Surrogate-model predictions

hexagonal GaN, Be on Ga's site next to Re on Ga's site by ML-estimated HSE06 → equilibrium binding energy at mid-gap 1.05 eV
rutile TiO2 (space group P42/mnm), Cl on the O site paired with Mg at a Ti site by ML-estimated HSE06 → neutral complex dissociation energy 3.22 eV
rutile SnO2, Si on Sn's site next to a vacancy of O by estimated HSE06 → charge-neutral pair binding energy 0.13 eV
monoclinic ZrO2, Zn interstitial in charge state 0 by ML-r2SCAN → activation energy for migration 2.17 eV
β-Ga2O3, Li on Ga's site next to Mo on Ga's site by ML-HSE06 (remark: shallow levels aren't counted) → ε(-1/-2) referenced to the valence band edge 4.08 eV
monoclinic HfO2 (space group P21/c), 1NN complex of Sc substituting for Hf with substitutional N on the O site by estimated HSE06 → binding energy when E_F lies at mid-gap -0.4 eV
2H-WSe2 (space group P63/mmc), Nb_W substitution next to an extra, interstitial O atom by estimated HSE06 → binding energy (positive if they attract) (Nb_W(-1) + O_i(0) → Nb_W–O_i(-1)) 0.17 eV
SiC (space group P63mc), +3 state of Si-site Ru with an adjacent Si vacancy, 4H by ML-r2SCAN → kinetic barrier to long-range diffusion 5.09 eV
tetragonal SrTiO3, Ba occupying one Sr site adjacent to one Ga atom in place of a host Sr atom by ML-estimated HSE06 → pair binding energy at total charge +1 -0.02 eV
GaSb (space group F-43m), Ti_Ga + V_Ga complex, q = -2, zinc-blende by ML-predicted HSE06 → long-range migration barrier 1.87 eV
bixbyite In2O3, Ga substituting for In adjacent to an interstitial Co atom by ML-HSE06 (remark: shallow levels aren't counted) → +3/+2 transition level relative to the CBM (downward) 1.73 eV
α-quartz SiO2 (space group P3221), interstitial F atom in the first coordination shell of one Na atom in place of a host Si atom by estimated HSE06 (remark: shallow levels aren't counted) → thermodynamic +2/+1 level above the valence band 0.47 eV
θ-Al2O3, Sr on the Al sublattice immediately neighbouring the Ti-on-Al substitution by ML-estimated HSE06 (remark: shallow levels aren't counted) → ε(+2/+1) − E_V 0.31 eV
beta-Si3N4, nearest-neighbour pair of Zr on the Si sublattice and C occupying one Si site by estimated HSE06 (remark: shallow levels aren't counted) → thermodynamic charge transition level (-3/-4) from the valence band 5.29 eV
diamond, P at a C site paired with a Cu_i interstitial by ML-estimated HSE06 → binding energy (positive if they attract) (between neutral defects) 2.23 eV
wurtzite AlN, P on Al's site next to Sc on Al's site by ML-estimated HSE06 (remark: shallow levels aren't counted) → transition level above valence band (+2/0) 3.76 eV
Hf0.5Zr0.5O2 in hafnia's polar orthorhombic form, with Hf and Zr in alternate (001) planes, Sr on Hf's site next to W on Zr's site by surrogate HSE06 (remark: shallow levels aren't counted) → -2/-3 level below the conduction band minimum 0.51 eV
orthorhombic Si2N2O, B on Si's site next to Cl on N's site by estimated HSE06 (remark: shallow levels aren't counted) → location of ε(-1/-3) above the valence band edge 6.55 eV
La2O3 (space group P-3m1), interstitially diffusing C in the +2 charge state, hexagonal by ML-predicted r2SCAN → migration barrier 1.36 eV
zinc-blende GaAs, phosphorus replacing an arsenic atom paired with tantalum substituting for gallium by ML-predicted HSE06 (remark: shallow levels aren't counted) → +2/+1 charge-state transition energy above the VBM 0.52 eV
cubic BN, first-neighbour pair formed by Cu at an interstitial site and the Mg_B substitutional defect by ML-predicted HSE06 → association energy for Mg_B(-1) + Cu_i(+1) → Mg_B–Cu_i(0) 1.47 eV
zinc-blende InP, Be-on-In substitution and interstitial Cl on neighbouring sites by ML-HSE06 → neutral-state association energy 1.87 eV
diamond cubic Si, pair made of substitutional tantalum and vanadium in an interstitial position by ML-predicted HSE → E_bind (neutral pair from neutral constituents, energy released on pairing) 0.92 eV
Y3Al5O12 (space group Ia-3d), As migration by the vacancy mechanism, garnet, on O's site, paired with a vacancy of O, charge +1 by ML-estimated r2SCAN → migration energy 2.21 eV
diamond-cubic Ge, nearest-neighbor pair of a F atom at an interstitial site and Sn in place of one Ge atom by ML-HSE06 → binding energy of the complex formed via Sn_Ge(0) + F_i(-1) → Sn_Ge–F_i(-1) -0.01 eV
hexagonal GeO2, single Ga atom replacing Ge in the first coordination shell of substitutional I on the O site by estimated HSE06 → binding energy at E_F = mid-gap 1.58 eV
wurtzite ZnO (space group P63mc), La on Zn's site next to interstitial Zn by ML-estimated HSE06 → fixed-charge binding energy for La_Zn(+1) + Zn_i(+2) → La_Zn–Zn_i(+3) -0.86 eV
zinc-blende SiGe, Cd_Ge-Re_Si pair, an ordered alloy by ML-estimated HSE06 → neutral complex dissociation energy 1.93 eV
InGaZnO4 (space group P2/m), complex of the Si-on-Ga substitution and the Ti_In substitutional defect at nearest-neighbour separation, an ordered alloy by surrogate HSE06 → binding energy of the pair in charge state +2 -0.21 eV
In0.5Ga0.5As, with In and Ga in alternate (001) planes (the real alloy is mostly random), substitutional carbon on the indium sublattice paired with scandium replacing an indium atom by surrogate HSE06 → binding energy of the neutral pair 0.07 eV
cubic Sc2O3, first-neighbour pair formed by the Re_Sc substitutional defect and the S_O substitutional defect by ML-predicted HSE06 → binding energy for all-neutral constituents 0.78 eV
bcc W, Bi_W + V_W complex by surrogate r2SCAN → energy barrier for diffusion (excluding formation) 2.28 eV